Surrogate-model predictions

monoclinic HfO2, I on O's site next to W on Hf's site / estimated HSE06 / binding energy at E_F = the conduction band's bottom 1.7 eV